KBa(NH)(NH₂) (P2₁/m) by ML-r²SCAN → modulus of rigidity (G) 10.7 GPa
Ce₃V₄Zn₁₃Fe₅Pt₉ (Pmm2) by ML-r²SCAN → predicted bandgap energy 0.00 eV